Estimates, from a fitted model

# ML-estimated band-gap energy [eV]; ML-estimated ε_∞; ML-estimated Debye temperature Θ_D [kelvins]
TeP | 1.15 19.4 195
Ba2SmTa0.9Nb0.1O6 | 4.19 4.39 381
calcium magnesium antimonide Ca$_{5}$Mg$_{7}$Sb$_{8}$ | 1.18 9.4 280
scandium manganese vanadium oxide ScMnVO$_{5}$ | 1.88 4.39 490
K$_{2}$S$_{0.92}$W$_{0.08}$O$_{4}$ (Pnma, #62) | 6.16 2.28 308
InAg$_{4}$SbSe$_{5}$ | 1.26 9.4 154
Bi$_{0.5}$Y$_{0.5}$PO$_{4}$ | 4.48 3.57 414
scandium cobalt oxide ScCoO$_{3}$ | 1.72 6.1 616